Estimated by a model fitted to DFT

{"formula": "β-Ga2O3", "case": "substitutional Mo on the Ga site directly beside the Be-on-Ga substitution", "xc": "ML-predicted HSE06", "binding energy (positive if they attract) (Be_Ga(-1) + Mo_Ga(0) → Be_Ga–Mo_Ga(-1)) [eV]": 0.09}